Surrogate-model predictions

Task: estimate the surrogate HSE06 result for Sc on Al's site next to Te on O's site in α-Al2O3 (remark: shallow levels aren't counted).
Answer: position of the +4/+3 level above the VBM 0.63 eV